Crystal	Space group	Method	K0 [GPa]
NbSe₄	P4/ncc	ML-r²SCAN+rVV10	53